> what's the room-temperature ML-estimated atomic volume of PaTe13?
34 Å³